Approximate values from a learned model for materials that may not exist (not first-principles results).

Task: estimate the ML model of a dielectric-dependent hybrid+SOC result for the β-Al<sub>0.25</sub>In<sub>0.25</sub>Ga<sub>1.5</sub>O<sub>3</sub>–β-(Al<sub>x</sub>Ga<sub>1−x</sub>)<sub>2</sub>O<sub>3</sub> (x = 0.25) heterointerface, pseudomorphic on β-Al<sub>1.25</sub>Ga<sub>0.75</sub>O<sub>3</sub>(010) (remark: this method failed a lab check).
Answer: valence band offset (β-Al<sub>0.25</sub>In<sub>0.25</sub>Ga<sub>1.5</sub>O<sub>3</sub> relative to β-Al<sub>0.5</sub>Ga<sub>1.5</sub>O<sub>3</sub>) 0.00 eV

Q: What does an ML model of a dielectric-dependent hybrid+SOC give for the BiLuO<sub>3</sub>–SrSn<sub>x</sub>Ti<sub>1−x</sub>O<sub>3</sub> (x = 0.25) heterointerface, pseudomorphic on LaInO<sub>3</sub>(001) (remark: this method failed a lab check)?
A: The valence band offset (BiLuO<sub>3</sub> relative to SrSn<sub>0.25</sub>Ti<sub>0.75</sub>O<sub>3</sub>) is 0.73 eV.

Q: What does an ML model of a dielectric-dependent hybrid+SOC give for the β-(Al<sub>x</sub>In<sub>1−x</sub>)<sub>2</sub>O<sub>3</sub> (x = 0.75)–β-AlIn<sub>x</sub>Ga<sub>1−x</sub>O<sub>3</sub> (x = 0.25) heterointerface, pseudomorphic on β-Ga<sub>2</sub>Se<sub>3</sub>(001) (remark: this method failed a lab check)?
A: The valence band offset (β-Al<sub>1.5</sub>In<sub>0.5</sub>O<sub>3</sub> relative to β-AlIn<sub>0.25</sub>Ga<sub>0.75</sub>O<sub>3</sub>) is -0.14 eV.

Q: What does an ML model of a dielectric-dependent hybrid+SOC give for the SrHf<sub>x</sub>Sn<sub>1−x</sub>O<sub>3</sub> (x = 0.5)–KTaO<sub>3</sub> heterointerface, pseudomorphic on LaInO<sub>3</sub>(001) (remark: this method failed a lab check)?
A: The valence band offset (SrHf<sub>0.5</sub>Sn<sub>0.5</sub>O<sub>3</sub> relative to KTaO<sub>3</sub>) is -0.61 eV.

Task: estimate the ML model of a dielectric-dependent hybrid+SOC result for the LaAl<sub>x</sub>Sc<sub>1−x</sub>O<sub>3</sub> (x = 0.5)–CaSnO<sub>3</sub> heterointerface, pseudomorphic on LaScO<sub>3</sub>(001) (remark: this method failed a lab check).
Answer: valence band offset (LaAl<sub>0.5</sub>Sc<sub>0.5</sub>O<sub>3</sub> relative to CaSnO<sub>3</sub>) 0.70 eV

Q: What does an ML model of a dielectric-dependent hybrid+SOC give for the SrSnO<sub>3</sub>–NaNbO<sub>3</sub> heterointerface, pseudomorphic on KTa<sub>0.5</sub>Nb<sub>0.5</sub>O<sub>3</sub>(001) (remark: this method failed a lab check)?
A: The valence band offset (SrSnO<sub>3</sub> relative to NaNbO<sub>3</sub>) is -0.70 eV.

Q: What does an ML model of a dielectric-dependent hybrid+SOC give for the KTa<sub>x</sub>Sb<sub>1−x</sub>O<sub>3</sub> (x = 0.25)–SrHf<sub>x</sub>Ge<sub>1−x</sub>O<sub>3</sub> (x = 0.5) heterointerface, pseudomorphic on LSAT(001) (remark: this method failed a lab check)?
A: The valence band offset (KTa<sub>0.25</sub>Sb<sub>0.75</sub>O<sub>3</sub> relative to SrHf<sub>0.5</sub>Ge<sub>0.5</sub>O<sub>3</sub>) is -0.38 eV.

Q: What does an ML model of a dielectric-dependent hybrid+SOC give for β-Al0.75Ga1.25O3/β-Al1.25In0.5Ga0.25O3 on β-In0.5Ga1.5O3(001) (remark: this method failed a lab check)?
A: The valence band offset (β-Al<sub>0.75</sub>Ga<sub>1.25</sub>O<sub>3</sub> relative to β-Al<sub>1.25</sub>In<sub>0.5</sub>Ga<sub>0.25</sub>O<sub>3</sub>) is 0.18 eV.

Task: estimate the ML model of a dielectric-dependent hybrid+SOC result for the β-(Al<sub>x</sub>Ga<sub>1−x</sub>)<sub>2</sub>O<sub>3</sub> (x = 0.75)–β-Al<sub>x</sub>In<sub>1−x</sub>GaO<sub>3</sub> (x = 0.75) heterointerface, pseudomorphic on β-Ga<sub>2</sub>O<sub>3</sub>(010) (remark: this method failed a lab check).
Answer: valence band offset (β-Al<sub>1.5</sub>Ga<sub>0.5</sub>O<sub>3</sub> relative to β-Al<sub>0.75</sub>In<sub>0.25</sub>GaO<sub>3</sub>) -0.14 eV

Q: What does an ML model of a dielectric-dependent hybrid+SOC give for the AgNbO<sub>3</sub>–K<sub>x</sub>Ag<sub>1−x</sub>SbO<sub>3</sub> (x = 0.5) heterointerface, pseudomorphic on BaGeO<sub>3</sub>(001) (remark: this method failed a lab check)?
A: The valence band offset (AgNbO<sub>3</sub> relative to K<sub>0.5</sub>Ag<sub>0.5</sub>SbO<sub>3</sub>) is 0.37 eV.

Task: estimate the ML model of a dielectric-dependent hybrid+SOC result for KTa0.5Sb0.5O3/KTa0.25Sb0.75O3 on CaHfO3(001) (remark: this method failed a lab check).
Answer: valence band offset (KTa<sub>0.5</sub>Sb<sub>0.5</sub>O<sub>3</sub> relative to KTa<sub>0.25</sub>Sb<sub>0.75</sub>O<sub>3</sub>) -0.06 eV

Q: What does an ML model of a dielectric-dependent hybrid+SOC give for the NaTaO<sub>3</sub>–PbGeO<sub>3</sub> heterointerface, pseudomorphic on CaTiO<sub>3</sub>(001) (remark: this method failed a lab check)?
A: The valence band offset (NaTaO<sub>3</sub> relative to PbGeO<sub>3</sub>) is -1.34 eV.

Task: estimate the ML model of a dielectric-dependent hybrid+SOC result for the β-Al<sub>0.5</sub>In<sub>0.25</sub>Ga<sub>1.25</sub>O<sub>3</sub>–β-Al<sub>2</sub>O<sub>3</sub> heterointerface, pseudomorphic on β-AlGaO<sub>3</sub>(010) (remark: this method failed a lab check).
Answer: valence band offset (β-Al<sub>0.5</sub>In<sub>0.25</sub>Ga<sub>1.25</sub>O<sub>3</sub> relative to β-Al<sub>2</sub>O<sub>3</sub>) 0.31 eV

Q: What does an ML model of a dielectric-dependent hybrid+SOC give for Ba0.5Ca0.5Zr0.25Sn0.75O3/CaHf0.75Ti0.25O3 on Ba0.5Ca0.5TiO3(001) (remark: this method failed a lab check)?
A: The valence band offset (Ba<sub>0.5</sub>Ca<sub>0.5</sub>Zr<sub>0.25</sub>Sn<sub>0.75</sub>O<sub>3</sub> relative to CaHf<sub>0.75</sub>Ti<sub>0.25</sub>O<sub>3</sub>) is -0.46 eV.

Q: What does an ML model of a dielectric-dependent hybrid+SOC give for the BiSc<sub>x</sub>In<sub>1−x</sub>O<sub>3</sub> (x = 0.5)–KTa<sub>x</sub>Nb<sub>1−x</sub>O<sub>3</sub> (x = 0.75) heterointerface, pseudomorphic on BiScO<sub>3</sub>(001) (remark: this method failed a lab check)?
A: The valence band offset (BiSc<sub>0.5</sub>In<sub>0.5</sub>O<sub>3</sub> relative to KTa<sub>0.75</sub>Nb<sub>0.25</sub>O<sub>3</sub>) is 0.69 eV.

Q: What does an ML model of a dielectric-dependent hybrid+SOC give for the β-(In<sub>x</sub>Ga<sub>1−x</sub>)<sub>2</sub>O<sub>3</sub> (x = 0.125)–β-(Al<sub>x</sub>In<sub>1−x</sub>)<sub>2</sub>O<sub>3</sub> (x = 0.75) heterointerface, pseudomorphic on β-AlGaO<sub>3</sub>(−201) (remark: this method failed a lab check)?
A: The valence band offset (β-In<sub>0.25</sub>Ga<sub>1.75</sub>O<sub>3</sub> relative to β-Al<sub>1.5</sub>In<sub>0.5</sub>O<sub>3</sub>) is 0.19 eV.

Q: What does an ML model of a dielectric-dependent hybrid+SOC give for the Ba<sub>x</sub>Pb<sub>1−x</sub>SnO<sub>3</sub> (x = 0.5)–BaSnO<sub>3</sub> heterointerface, pseudomorphic on BaSnO<sub>3</sub>(001) (remark: this method failed a lab check)?
A: The valence band offset (Ba<sub>0.5</sub>Pb<sub>0.5</sub>SnO<sub>3</sub> relative to BaSnO<sub>3</sub>) is 0.40 eV.

Task: estimate the ML model of a dielectric-dependent hybrid+SOC result for the KNbO<sub>3</sub>–BiScO<sub>3</sub> heterointerface, pseudomorphic on KTaO<sub>3</sub>(001) (remark: this method failed a lab check).
Answer: valence band offset (KNbO<sub>3</sub> relative to BiScO<sub>3</sub>) -0.68 eV

Q: What does an ML model of a dielectric-dependent hybrid+SOC give for the β-(Al<sub>x</sub>Ga<sub>1−x</sub>)<sub>2</sub>O<sub>3</sub> (x = 0.375)–β-Al<sub>0.25</sub>In<sub>0.25</sub>Ga<sub>1.5</sub>O<sub>3</sub> heterointerface, pseudomorphic on β-Al<sub>0.5</sub>In<sub>0.5</sub>GaO<sub>3</sub>(001) (remark: this method failed a lab check)?
A: The valence band offset (β-Al<sub>0.75</sub>Ga<sub>1.25</sub>O<sub>3</sub> relative to β-Al<sub>0.25</sub>In<sub>0.25</sub>Ga<sub>1.5</sub>O<sub>3</sub>) is -0.02 eV.

Q: What does an ML model of a dielectric-dependent hybrid+SOC give for the La<sub>x</sub>Y<sub>1−x</sub>ScO<sub>3</sub> (x = 0.5)–BiGa<sub>x</sub>Y<sub>1−x</sub>O<sub>3</sub> (x = 0.5) heterointerface, pseudomorphic on Ba<sub>0.5</sub>Pb<sub>0.5</sub>HfO<sub>3</sub>(001) (remark: this method failed a lab check)?
A: The valence band offset (La<sub>0.5</sub>Y<sub>0.5</sub>ScO<sub>3</sub> relative to BiGa<sub>0.5</sub>Y<sub>0.5</sub>O<sub>3</sub>) is -0.74 eV.

Task: estimate the ML model of a dielectric-dependent hybrid+SOC result for the Ba<sub>0.5</sub>Pb<sub>0.5</sub>Zr<sub>0.5</sub>Ti<sub>0.5</sub>O<sub>3</sub>–La<sub>x</sub>Bi<sub>1−x</sub>ScO<sub>3</sub> (x = 0.5) heterointerface, pseudomorphic on LaScO<sub>3</sub>(001) (remark: this method failed a lab check).
Answer: valence band offset (Ba<sub>0.5</sub>Pb<sub>0.5</sub>Zr<sub>0.5</sub>Ti<sub>0.5</sub>O<sub>3</sub> relative to La<sub>0.5</sub>Bi<sub>0.5</sub>ScO<sub>3</sub>) -0.17 eV

Q: What does an ML model of a dielectric-dependent hybrid+SOC give for the β-Al<sub>1.25</sub>In<sub>0.25</sub>Ga<sub>0.5</sub>O<sub>3</sub>–β-(Sc<sub>x</sub>In<sub>1−x</sub>)<sub>2</sub>O<sub>3</sub> (x = 0.125) heterointerface, pseudomorphic on β-Al<sub>0.75</sub>In<sub>0.5</sub>Ga<sub>0.75</sub>O<sub>3</sub>(−201) (remark: this method failed a lab check)?
A: The valence band offset (β-Al<sub>1.25</sub>In<sub>0.25</sub>Ga<sub>0.5</sub>O<sub>3</sub> relative to β-Sc<sub>0.25</sub>In<sub>1.75</sub>O<sub>3</sub>) is -0.76 eV.

Task: estimate the ML model of a dielectric-dependent hybrid+SOC result for β-Al0.25Ga1.75O3/β-Ga2O3 on β-Al1.5In0.25Ga0.25O3(−201) (remark: this method failed a lab check).
Answer: valence band offset (β-Al<sub>0.25</sub>Ga<sub>1.75</sub>O<sub>3</sub> relative to β-Ga<sub>2</sub>O<sub>3</sub>) -0.04 eV

Task: estimate the ML model of a dielectric-dependent hybrid+SOC result for Sr0.5Pb0.5TiO3/K0.5Ag0.5SbO3 on BiGaO3(001) (remark: this method failed a lab check).
Answer: valence band offset (Sr<sub>0.5</sub>Pb<sub>0.5</sub>TiO<sub>3</sub> relative to K<sub>0.5</sub>Ag<sub>0.5</sub>SbO<sub>3</sub>) 0.72 eV